Rough figures, taken from calculations and perturbed at random.

Note on the aluminum–titanium complex (Al(Zr)–Ti(Hf)) in monoclinic HfZrO4 (Pc, no. 7, long-range-ordered alloy) (remark: the host may rearrange around Al_Zr–Ti_Hf(+1); the host may rearrange around Al_Zr–Ti_Hf(+2)): ε(2+/+) − Ev with approximate DFT-HSE06 is about 0.36 eV.
Checked the approximate r2SCAN+rVV10 work of separation (WoS) for Fm-3m Pd(100) on Cmc21 Bi2SiO5(110) (remark: this method failed a lab check: work of separation) and got 1.32 J/m^2.
In the case of Br migration by the interstitial mechanism in HfZrO4 (Pc, ordered ferroelectric, charge +1), the [0 0 1] migration barrier from approximate DFT-r2SCAN is about 1.37 eV.
Evaluating the metastable ε(0/-) − Ev for Ca on Zr's site next to interstitial H in monoclinic ZrO2 (P21/c) with approximate DFT-HSE06 gives about 0.30 eV.
The value we adopt for the approximate DFT-r2SCAN E_form(vacancy) of Va(Ti)-mediated Pd(Ti) diffusion in hcp Ti is about 2.7 eV.
Based on approximate DFT-r2SCAN, the pairing energy (positive means attraction) for Al(Si)^{0} + C(Si)^{0} → (Al(Si)-C(Si))^{0} for Al on Si's site next to C on Si's site in α-quartz SiO2 (P3221) is estimated at 0.88 eV.
Approximate DFT-HSE06 puts the pairing energy (positive means attraction) for neutral pair from neutral constituents for B on Si's site next to C on Si's site in α-quartz SiO2 (P3221) at about 0.51 eV.
Modelling substitutional S on Ge or Si sites at the Ge/Si0.25Ge0.75(001) interface (impurity sheet density 1.59×10¹⁴ cm⁻²) (remark: the alloy is an ordered stand-in) with approximate DFT-r2SCAN, one finds that the impurity energy at the interface relative to the Ge interior is about -0.19 eV.
We consider the magnesium–zirconium complex (Mg(Al)–Zr(Al)) in α-Al2O3 (R-3c, no. 167), for which the approximate DFT-r2SCAN relative energy of the most stable configuration found at 3.85 Å separation (q = 0, closest pair set to zero) is about 0.18 eV.
For a system consisting of Be(i) diffusion in rhombohedral YOF (q = +2), the approximate DFT-r2SCAN 2D migration barrier in the (0 0 1) plane is about 1.28 eV.
When F(i) diffusion in tetragonal ZrO2 (q = -1) (remark: With this defect the whole of the smaller supercell can distort from the tetragonal structure, and fall in r2SCAN by 0.4 eV) is treated with approximate DFT-HSE06, the E_mig for 3D diffusion is 0.75 eV.
The table lists the approximate r2SCAN+rVV10 with HSE06 band edges hole barrier from Si3N4 into Ge for a trigonal Si3N4(10-10)/cubic Ge(110) junction as about -2.33 eV.
